{"compound": "Al0.875Ga0.125As0.3125Sb0.6875/Al0.6875In0.3125As heterojunction, coherently strained to (001)-oriented InP", "method": "ML-HSE06 with spin–orbit coupling", "remark": "this method failed a lab check", "electron barrier from the first layer into the second [eV]": -0.18}
{"compound": "CdTe/In0.0625Ga0.9375As0.3125Sb0.6875 heterojunction, coherently strained to (110)-oriented InSb", "method": "ML-HSE06 with spin–orbit coupling", "remark": "this method failed a lab check", "electron barrier from the first layer into the second [eV]": -0.99}
{"compound": "Ge0.125Si0.875/Mg0.0625Zn0.9375Se heterojunction, coherently strained to (001)-oriented In0.75Al0.25As", "method": "ML-HSE06 with spin–orbit coupling", "remark": "this method failed a lab check", "electron barrier from the first layer into the second [eV]": 0.65}
{"compound": "Al0.9375Ga0.0625As0.125Sb0.875/InSb0.25As0.75 heterojunction, coherently strained to (001)-oriented In0.75Al0.25As", "method": "ML-HSE06 with spin–orbit coupling", "remark": "this method failed a lab check", "electron barrier from the first layer into the second [eV]": -1.15}
{"compound": "Mg0.0625Cd0.125Zn0.8125O/In0.375Al0.5Ga0.125N heterojunction, coherently strained to (0001)-oriented Mg0.3125Zn0.6875O", "method": "ML-HSE06 with spin–orbit coupling", "remark": "this method failed a lab check", "electron barrier from the first layer into the second [eV]": 0.10}
{"compound": "In0.375Ga0.625As0.8125Sb0.1875/In0.625Al0.375As0.625P0.375 heterojunction, coherently strained to (110)-oriented InP", "method": "ML-HSE06 with spin–orbit coupling", "remark": "this method failed a lab check", "electron barrier from the first layer into the second [eV]": 0.39}
{"compound": "GaSb/Hg0.5Zn0.5Se0.3125Te0.6875 heterojunction, coherently strained to (001)-oriented In0.125Al0.875Sb", "method": "ML-HSE06 with spin–orbit coupling", "remark": "this method failed a lab check", "electron barrier from the first layer into the second [eV]": -0.37}
{"compound": "In0.1875Al0.0625Ga0.75N/In0.0625Al0.625Ga0.3125N heterojunction, coherently strained to (0001)-oriented GaN", "method": "ML-HSE06 with spin–orbit coupling", "remark": "this method failed a lab check", "electron barrier from the first layer into the second [eV]": 0.99}
{"compound": "Ga0.9375Al0.0625N/In0.125Al0.4375Ga0.4375N heterojunction, coherently strained to (0001)-oriented ZnO", "method": "ML-HSE06 with spin–orbit coupling", "remark": "this method failed a lab check", "electron barrier from the first layer into the second [eV]": 0.10}
{"compound": "Si0.375Ge0.53125Sn0.09375/Ga0.5625Al0.4375As heterojunction, coherently strained to (110)-oriented Ge", "method": "ML-HSE06 with spin–orbit coupling", "remark": "this method failed a lab check", "electron barrier from the first layer into the second [eV]": 0.41}
{"compound": "AlSb0.625P0.375/InP0.25As0.75 heterojunction, coherently strained to (110)-oriented InAs", "method": "ML-HSE06 with spin–orbit coupling", "remark": "this method failed a lab check", "electron barrier from the first layer into the second [eV]": -0.94}
{"compound": "Ge0.65625Si0.34375/Si heterojunction, coherently strained to (110)-oriented Ge", "method": "ML-HSE06 with spin–orbit coupling", "remark": "this method failed a lab check", "electron barrier from the first layer into the second [eV]": -0.40}
{"compound": "ZnS0.125Te0.875/GaAs0.625Sb0.375 on In0.625Al0.375As(001)", "method": "ML-HSE06 with spin–orbit coupling", "remark": "this method failed a lab check", "electron barrier from the first layer into the second [eV]": -0.85}
{"compound": "Zn0.1875Cd0.8125Se/Zn0.5Mg0.5Te on InP(110)", "method": "ML-HSE06 with spin–orbit coupling", "remark": "this method failed a lab check", "electron barrier from the first layer into the second [eV]": 1.26}
{"compound": "In0.4375Al0.0625Ga0.5As/AlSb0.4375As0.5625 heterojunction, coherently strained to (001)-oriented AlAs", "method": "ML-HSE06 with spin–orbit coupling", "remark": "this method failed a lab check", "electron barrier from the first layer into the second [eV]": 0.35}
{"compound": "Ga0.6875In0.3125As/Ge0.84375Si0.15625 heterojunction, coherently strained to (001)-oriented GaAs", "method": "ML-HSE06 with spin–orbit coupling", "remark": "this method failed a lab check", "electron barrier from the first layer into the second [eV]": 0.30}
{"compound": "Ga0.125In0.875As/ZnTe0.5S0.5 heterojunction, coherently strained to (001)-oriented AlAs", "method": "ML-HSE06 with spin–orbit coupling", "remark": "this method failed a lab check", "electron barrier from the first layer into the second [eV]": 1.10}
{"compound": "Al0.3125In0.6875P/GaP0.0625As0.9375 heterojunction, coherently strained to (110)-oriented InAs", "method": "ML-HSE06 with spin–orbit coupling", "remark": "this method failed a lab check", "electron barrier from the first layer into the second [eV]": -0.57}
{"compound": "In0.625Al0.375As0.8125P0.1875/Al0.5In0.5As heterojunction, coherently strained to (001)-oriented InP", "method": "ML-HSE06 with spin–orbit coupling", "remark": "this method failed a lab check", "electron barrier from the first layer into the second [eV]": 0.10}
{"compound": "Al0.8125In0.1875Sb/Ga0.8125Al0.1875As heterojunction, coherently strained to (001)-oriented GaSb", "method": "ML-HSE06 with spin–orbit coupling", "remark": "this method failed a lab check", "electron barrier from the first layer into the second [eV]": -1.01}
{"compound": "Hg0.0625Cd0.125Mg0.8125S0.3125Te0.6875/Hg0.3125Cd0.4375Mg0.25Te heterojunction, coherently strained to (001)-oriented Zn0.3125Mg0.6875Te", "method": "ML-HSE06 with spin–orbit coupling", "remark": "this method failed a lab check", "electron barrier from the first layer into the second [eV]": -0.51}
{"compound": "In0.4375Ga0.5625P0.5625Sb0.4375/In0.9375Ga0.0625As0.375P0.625 on InP(001)", "method": "ML-HSE06 with spin–orbit coupling", "remark": "this method failed a lab check", "electron barrier from the first layer into the second [eV]": -0.41}
{"compound": "In0.125Al0.5Ga0.375As/In0.0625Al0.625Ga0.3125As0.6875Sb0.3125 heterojunction, coherently strained to (001)-oriented AlAs", "method": "ML-HSE06 with spin–orbit coupling", "remark": "this method failed a lab check", "electron barrier from the first layer into the second [eV]": -0.04}
{"compound": "InAs/In0.5Al0.5As on GaAs(110)", "method": "ML-HSE06 with spin–orbit coupling", "remark": "this method failed a lab check", "electron barrier from the first layer into the second [eV]": 0.65}
{"compound": "ZnSe/Al0.9375Ga0.0625As0.25P0.75 heterojunction, coherently strained to (001)-oriented GaAs", "method": "ML-HSE06 with spin–orbit coupling", "remark": "this method failed a lab check", "electron barrier from the first layer into the second [eV]": -0.19}
{"compound": "Al0.0625Ga0.9375N/In0.1875Al0.8125N on GaN(0001)", "method": "ML-HSE06 with spin–orbit coupling", "remark": "this method failed a lab check", "electron barrier from the first layer into the second [eV]": 0.25}
{"compound": "Al0.375Ga0.625As0.875Sb0.125/Si heterojunction, coherently strained to (110)-oriented Ge", "method": "ML-HSE06 with spin–orbit coupling", "remark": "this method failed a lab check", "electron barrier from the first layer into the second [eV]": -0.63}
{"compound": "Si0.21875Ge0.78125/Si0.5Ge0.375Sn0.125 on Si0.5625Ge0.4375(110)", "method": "ML-HSE06 with spin–orbit coupling", "remark": "this method failed a lab check", "electron barrier from the first layer into the second [eV]": -0.27}
{"compound": "Ge0.875Si0.125/Ge0.28125Si0.71875 heterojunction, coherently strained to (001)-oriented GaAs", "method": "ML-HSE06 with spin–orbit coupling", "remark": "this method failed a lab check", "electron barrier from the first layer into the second [eV]": -0.51}
{"compound": "Ga0.75Al0.25Sb/GaAs heterojunction, coherently strained to (001)-oriented InP", "method": "ML-HSE06 with spin–orbit coupling", "remark": "this method failed a lab check", "electron barrier from the first layer into the second [eV]": -0.68}
{"compound": "AlSb0.625As0.375/In0.125Al0.75Ga0.125As0.875P0.125 heterojunction, coherently strained to (001)-oriented In0.8125Ga0.1875P", "method": "ML-HSE06 with spin–orbit coupling", "remark": "this method failed a lab check", "electron barrier from the first layer into the second [eV]": -0.07}
{"compound": "MgTe0.6875S0.3125/Mg0.3125Zn0.6875Te heterojunction, coherently strained to (001)-oriented ZnTe", "method": "ML-HSE06 with spin–orbit coupling", "remark": "this method failed a lab check", "electron barrier from the first layer into the second [eV]": 0.07}